Neural-network predictions for real and hypothetical materials:

crystal	space group	case	method	remark	result
monolayer α-In2Se3 (tetrahedral In down) on WSi2(110)	-	-	ML-r²SCAN+rVV10	-	work of adhesion W_adh for rigid separation 1.7 J/m2
SrCaSb2S4F2(010) surface	P2_1	-	ML-r²SCAN+rVV10	-	VBM depth below vacuum 5.5 eV
Ti3Ni7GeO17(010) surface	Pccm	from the bulk band edges	ML-HSE06	-	VBM depth below vacuum 6.8 eV
Ca2La3(0001) surface	R-3m	-	ML-r²SCAN+rVV10	-	work function φ 3.1 eV
melt-quenched amorphous Hf32S68 (at.%)	-	-	ML-r²SCAN+rVV10	a learned potential made the glass	formation energy per atom (E_form) -1.6 eV/atom
YFO	P6_3cm	neutral oxygen vacancy defect, O-rich	ML-r2SCAN	-	formation energy E_f 4.0 eV
La8CoIn2	C2/m	-	ML-r2SCAN	-	ħω_p 2.1 eV
TaPt3/diamond(111) interface	-	-	ML-r²SCAN with HSE06 band edges	this method failed a lab check	E_c − E_F at the interface 4.2 eV
CdxMg1−xS (x = 0.9375)/InP interface on a (110) AlP0.875Sb0.125 substrate	-	-	ML-HSE06 + spin-orbit coupling	this method failed a lab check	CBM of the second layer relative to the first layer 0.2 eV
melt-quenched amorphous Al2O3–SiO2–ZrO2 (37.9 mol% Al2O3, 42.8 mol% SiO2, 19.3 mol% ZrO2)	-	-	ML-r²SCAN+rVV10	a learned potential made the glass	material density 3.2 g/cm³
melt-quenched amorphous SiO2–Ta2O5–Sc2O3 (78.8 mol% SiO2, 17 mol% Ta2O5, 4.2 mol% Sc2O3)	-	-	ML-r2SCAN	a learned potential made the glass	formation energy per atom (ΔE_f) -3.0 eV/atom
I-42d CuAlTe2(110) with a Pm-3m MgAu(110) overlayer	-	-	ML-r²SCAN+rVV10	this method failed a lab check	interfacial work of separation 1.0 J/m2
molybdenum	-	dilute-limit Co incorporation	ML-r2SCAN	-	heat of solution with respect to the pure elemental solute 0.9 eV
Li2CuSb	F-43m	-	ML-r²SCAN+rVV10	-	bulk modulus B_0 60 GPa
YSc3Ga8	P3m1	-	ML-r2SCAN	-	ħω_p 3.5 eV
lithium gallium ditelluride	I-42d	-	ML-r²SCAN and r²SCAN+rVV10	-	low-frequency dielectric constant 9
NiRhGe(111) surface	Pnma	-	ML-r²SCAN+rVV10	-	surface energy 2.1 J/m2
Cmcm CaPtO3(010) with a P6_3mc MoN(10-10) overlayer	-	-	ML-r²SCAN+rVV10	this method failed a lab check	interfacial work of separation 3.3 J/m2
Na2Mo4O13(100) surface	P-1	-	ML-r2SCAN	-	surface energy 0.2 J/m2
Pmc21 ScAlN2(100) [wurtzite (11-20)] on Fdd2 Au2O3(110), fit 2	-	-	ML-r²SCAN+rVV10	this method failed a lab check	interfacial work of separation 3.6 J/m2
melt-quenched amorphous Ta22Co21B31Se26 (at.%)	-	-	ML-r2SCAN	a learned potential made the glass; the modulus is about 15% above a fully relaxed glass's	modulus of elasticity in tension 100 GPa
KLiSc2B8H32	P21/m	-	ML-r2SCAN	-	G 6 GPa
ZnIn2Po4	I-4	-	ML-r²SCAN+rVV10	-	estimated energy gap 0.3 eV
HfMn4C5(0001) surface	P6_3/mmc	-	ML-r2SCAN	-	surface energy 2.5 J/m2